Surrogate-model predictions for real and hypothetical materials:

Crystal  Method  Remark  Result
interface of MgS0.5625Te0.4375 with Zn0.75Cd0.25Se, coherently strained to (110)-oriented Ge  ML-HSE06 + SOC  this method failed a lab check  barrier height for holes going from MgS0.5625Te0.4375 to Zn0.75Cd0.25Se 0.14 eV
Hg0.1875Zn0.8125S0.125Te0.875/Si0.125Ge0.875 on GaSb(001)  ML-HSE06 + SOC  this method failed a lab check  barrier height for holes going from Hg0.1875Zn0.8125S0.125Te0.875 to Si0.125Ge0.875 -0.72 eV
interface of In0.0625Al0.5Ga0.4375N with Cd0.0625Zn0.9375O, coherently strained to (10−10)-oriented AlN  ML-HSE06 + SOC  this method failed a lab check  barrier height for holes going from In0.0625Al0.5Ga0.4375N to Cd0.0625Zn0.9375O -0.45 eV
GaAs0.5625P0.4375/GaAs0.75P0.25 on GaAs(001)  ML-HSE06 + SOC  this method failed a lab check  barrier height for holes going from GaAs0.5625P0.4375 to GaAs0.75P0.25 -0.05 eV
Al0.4375Ga0.5625As/Si0.125Ge0.875 on Si0.5Ge0.5(001)  ML-HSE06 + SOC  this method failed a lab check  barrier height for holes going from Al0.4375Ga0.5625As to Si0.125Ge0.875 -0.73 eV
interface of Al0.6875Ga0.3125P0.25Sb0.75 with Cd0.125Mg0.875S0.5Se0.5, coherently strained to (001)-oriented InSb  ML-HSE06 + SOC  this method failed a lab check  barrier height for holes going from Al0.6875Ga0.3125P0.25Sb0.75 to Cd0.125Mg0.875S0.5Se0.5 1.78 eV
interface of In0.4375Al0.5625As with In0.5Al0.5As, coherently strained to (001)-oriented GaAs  ML-HSE06 + SOC  this method failed a lab check  barrier height for holes going from In0.4375Al0.5625As to In0.5Al0.5As -0.05 eV
In0.375Al0.125Ga0.5As/Zn0.25Mg0.75Se on InP(001)  ML-HSE06 + SOC  this method failed a lab check  barrier height for holes going from In0.375Al0.125Ga0.5As to Zn0.25Mg0.75Se 1.55 eV
interface of Zn0.9375Mg0.0625S0.5625Se0.4375 with Al0.375Ga0.625As0.875Sb0.125, coherently strained to (110)-oriented InP  ML-HSE06 + SOC  this method failed a lab check  barrier height for holes going from Zn0.9375Mg0.0625S0.5625Se0.4375 to Al0.375Ga0.625As0.875Sb0.125 -1.10 eV
interface of In0.5Ga0.5Sb with InAs, coherently strained to (001)-oriented GaAs0.375Sb0.625  ML-HSE06 + SOC  this method failed a lab check  barrier height for holes going from In0.5Ga0.5Sb to InAs 0.87 eV
interface of In0.75Al0.25P with In0.8125Al0.125Ga0.0625As0.0625P0.9375, coherently strained to (001)-oriented InP  ML-HSE06 + SOC  this method failed a lab check  barrier height for holes going from In0.75Al0.25P to In0.8125Al0.125Ga0.0625As0.0625P0.9375 -0.07 eV
Al0.0625Ga0.9375As/Al0.25Ga0.75As0.625P0.375 on InP(001)  ML-HSE06 + SOC  this method failed a lab check  barrier height for holes going from Al0.0625Ga0.9375As to Al0.25Ga0.75As0.625P0.375 0.17 eV
interface of ZnSe0.375Te0.625 with In0.5Al0.5As0.25P0.75, coherently strained to (110)-oriented InP  ML-HSE06 + SOC  this method failed a lab check  barrier height for holes going from ZnSe0.375Te0.625 to In0.5Al0.5As0.25P0.75 0.19 eV
interface of GaN with Mg0.25Zn0.75O, coherently strained to (0001)-oriented In0.1875Al0.8125N  ML-HSE06 + SOC  this method failed a lab check  barrier height for holes going from GaN to Mg0.25Zn0.75O 0.12 eV
interface of Al0.0625Ga0.9375As with In0.4375Ga0.5625As0.8125P0.125Sb0.0625, coherently strained to (001)-oriented In0.4375Ga0.5625P  ML-HSE06 + SOC  this method failed a lab check  barrier height for holes going from Al0.0625Ga0.9375As to In0.4375Ga0.5625As0.8125P0.125Sb0.0625 -0.27 eV
interface of In0.5625Al0.4375As with Zn0.4375Cd0.5625S0.5625Se0.0625Te0.375, coherently strained to (001)-oriented GaSb  ML-HSE06 + SOC  this method failed a lab check  barrier height for holes going from In0.5625Al0.4375As to Zn0.4375Cd0.5625S0.5625Se0.0625Te0.375 0.32 eV